Rough figures, taken from calculations and perturbed at random

At the approximate HSE06 hybrid DFT level, a pair made of the hydrogen interstitial and tungsten incorporated on the hafnium sublattice in monoclinic hafnium oxide (P2_1/c) (remark: some electrons of W_Hf–H_i(-2) may be the host's own; some electrons of W_Hf–H_i(-3) may be the host's own) shows a transition level ε(2−/3−) measured from the VBM of 5.18 eV.
At the approximate HSE06 hybrid DFT level, Ca on Al's site next to Ca on Al's site in alpha-Al2O3 (R-3c) shows a transition level ε(0/1−) measured from the VBM of 1.5 eV.